| formula | space group | theory | result |
|---|---|---|---|
| Ba2TbInO5 | Cmc21 | ML-r²SCAN + SOC | energy separation of the spin-split valence bands 1.54 meV |
| monoclinic Mg$_{11}$As$_{4}$Se$_{5}$ | C2/m | ML-r²SCAN shifted to the HSE06 gap | estimated absorption threshold measured from the band-gap energy 0.401 eV |
| tetragonal SrAg$_{6}$Ir$_{2}$ | P4/mmm | ML-r²SCAN | volume 19.0 Å^3/atom |
| tetragonal sodium zinc arsenate | I$\bar{4}$ | ML-HSE06 | below-bandgap Fresnel reflectance 0.0517 |